Surrogate-model predictions

Compound, Symmetry, Case, Theory, Remark, Result
germanium, -, substitutional Mo on the Ge sublattice paired with a Cu atom at an interstitial site, estimated HSE06, shallow levels aren't counted, ε(+2/+1) − E_V 0.05 eV
zinc-blende ZnTe, -, nearest-neighbour configuration of substitutional Be on the Zn site and Na on the Zn sublattice, surrogate HSE06, -, pair binding energy (Be_Zn(0) + Na_Zn(-1) → Be_Zn–Na_Zn(-1)) 0.16 eV
4H-SiC, -, As on Si's site next to Mg on Si's site, ML-estimated HSE06, -, neutral-state association energy 3 eV
hexagonal La2O3, P-3m1, Ag-on-La substitution and the Cl interstitial on neighbouring sites, surrogate HSE06, -, binding energy (positive if they attract) (Ag_La(-2) + Cl_i(-1) → Ag_La–Cl_i(-3)) 0.46 eV
zinc-blende CdTe, -, Ta_Cd-Cr_i complex, ML-HSE06, -, binding energy (positive if they attract) (between neutral defects) 0.31 eV
alpha-Al2O3, -, defect pair of B incorporated on the Al sublattice and a vanadium interstitial defect, surrogate hybrid DFT (HSE06), shallow levels aren't counted, acceptor level (1-/0) below Ec 1.53 eV
litharge-type SnO, -, +1 state of mobile interstitial K, ML-r2SCAN, -, kinetic barrier to long-range diffusion 0.61 eV
bixbyite In2O3, -, S-on-O substitution paired with a single Ba atom replacing In at nearest-neighbour distance, surrogate HSE06, shallow levels aren't counted, transition level for +5/+3 relative to the VBM 1.18 eV